Compound & Space group & Functional & Remark & Result \\
\hline
hexagonal CrNaO2 & P6_3/mmc & ML-r2SCAN+U and HSE06 & - & ε(0) 8.4 \\
amorphous La0.7Er0.3O1.5 on 4H-SiC & - & ML-r2SCAN with hybrid band edges & a learned potential made the glass; this method failed a lab check; 4f levels left out & conduction band offset Ec(La0.7Er0.3O1.5) − Ec(4H-SiC) 0.01 eV \\
monoclinic CuPd2Ta2 & C2/m & ML-r2SCAN & - & predicted electronic band gap 0.00 eV \\
(30-32)-oriented hexagonal Al5LiHf3 surface & P-62m & ML-PBEsol & - & E_surf 1.78 J/m^2 \\
HfV3 on amorphous Al2O3 & - & ML-r2SCAN & a learned potential made the glass & ideal work of separation with unrelaxed surfaces 3.58 J/m^2 \\
monoclinic TmPSe3 & P2_1/c & ML-r2SCAN+rVV10 & - & G 26.7 GPa \\
(011)-oriented triclinic Ga18InB5P24 surface & P1 & ML-r2SCAN & - & E_surf 0.95 J/m^2 \\
monoclinic Bi2La4N & P2_1/m & ML-r2SCAN, quasi-harmonic to first order & - & average linear CTE at room temperature (r2SCAN) 11.3 ×10⁻⁶ K⁻¹ \\